# Learned estimates of DFT results

aluminum arsenide–GaAs1−xSbx (x = 0.6875) heterointerface, strained to GaP (110) | ML-HSE06 + spin-orbit coupling (remark: this method failed a lab check) | conduction band discontinuity ΔE_c (positive if higher in the second layer): 0.09 eV